Crystal	Space group	Case	Theory	Remark	Result
Sr13Ba2	No. 2	-	ML-DFT (r2SCAN)	-	estimated band gap 0.00 eV
HgHfO3	P21/m	(100) surface	ML-RPBE	-	OH adsorption energy using the revised PBE functional of Hammer, Hansen and Nørskov 2.14 eV
a-Se-Ga-Te-Sb (16 at.% Ga, 16 at.% Te and 10 at.% Sb, balance Se)	-	-	ML-r²SCAN+D3	a learned potential made the glass	estimated band gap excluding tail states 1.15 eV
cubic HfO2 (110)/cubic SrSe (100) interface	-	-	ML-r²SCAN+rVV10	this method failed a lab check	W_sep 0.79 J/m²
ML phosphorene on a Ti2CCl2 electrode	-	-	ML-r²SCAN+rVV10	-	unrelaxed separation energy per unit area 0.26 J/m²
Be2NbO2	No. 164	(01-11) facet	ML-DFT (r2SCAN)	-	WF 3.38 eV
technetium in silver at 850 K	-	-	ML-DFT (r2SCAN)	-	segregation free energy at grain boundaries (ΔF_seg) -0.03 eV
Ce (001) in contact with Al-ended 211 MAX-type V2AlC (0001)	-	-	ML-r²SCAN+rVV10	this method failed a lab check	W_sep 2.70 J/m²
Au2Mn3Ca	No. 217	-	ML-DFT (r2SCAN)	-	formation energy from the elements -0.34 eV per atom
YCu2ScTe2Se2	R3m	interstitial H	an ML model of the study of a defect (r²SCAN, against HSE06's band edges)	further charges may be stable	ΔHf of the defect at EF = E_VBM + Eg/2 in its most favorable growth limit 1.26 eV
MnNbH6	P-1	at 300 K	ML-r²SCAN+U	-	κL (isotopically pure) 11.4 W/(m·K)
V3Pt on AlGaN2(0001)	-	-	ML-DFT (r2SCAN)	-	interfacial energy 1.01 J/m²